Estimates, from a fitted model

Columns: ML-estimated volume per atom [Å³]; ML-estimated total thermal conductivity [W/(m K)]; ML-estimated Debye temperature Θ_D [kelvin]; ML-estimated bulk modulus [GPa]
Li1 O6 Sm2 Te1 is 12.29 2.02 417 120
As1 Cs3 Nb2 S11 is 28.2 0.77 182 17
Co3 Mn3 O1 is 11.67 11.3 399 150
Al3 Ho5 is 25.3 2.83 245 61
LaNi2GaO5 is 11.36 3.91 452 150
Fe0.15Yb1.85Ge2O7 is 12.53 4.17 434 140
Ga6 K1 Li2 P4 Sb3 is 22.8 2.61 280 48
As3NdZn3 is 21.4 2.32 290 65
Al1 Cr3 Se8 Zn2 (R-3m) is 21.1 1.92 276 75
Ba3 H8 N4 O2 S1 is 13.21 1.39 262 32
P2 Sc4 Yb1 is 21.3 2.46 343 78
Bi1 O3 Sc3 is 15.72 2.61 357 110
Cd1 Cl1 F2 H5 is 12.84 1.13 203 14
C10 Ge1 N2 O10 W2 is 17.94 4.28 247 25
Fe1 Ge1 Ho1 is 18.09 3.61 302 100
Li0.85Au0.15 is 17.59 55 239 24
F1 H6 N1 O2 Si6 is 13.86 2.89 368 21
Cl1 O4 Se1 Tl1 Zn1 is 17.86 1.04 209 30
Br1 Cu1 O2 Zn2 is 16.31 2.22 262 69
TmZr0.95Rb0.05Sb is 24.9 9.8 230 79
Cs1 O3 Os1 Rb1 is 20.3 1.33 193 38
C6 K2 Mn1 N12 Sn2 is 14.99 3.17 317 45
Ga0.5H2C1.5SN3F5 is 12.54 1.26 238 12
Al9 Ge8 Ta2 is 17.83 14.5 370 100
Fe2 O7 Si1 Zn2 is 10.71 4.05 529 160
Cd1 Cl3 H6 Ir5 N3 O2 is 13.17 2.62 226 57
Rb0.4Cs0.6RuIO4F2 is 17.37 0.95 203 26
B2 O10 Pb1 Sr1 V2 is 12.76 1.84 393 70
Bi1 Cs2 Ga1 O12 Si4 is 15.93 1.42 365 56
Er2 F21 K3 Mn3 Sn3 is 15.45 1.00 273 46
Al3 H6 O14 Rb1 S2 is 9.64 2.94 569 50
Cu2 Gd2 Tl1 is 21.8 11.7 203 66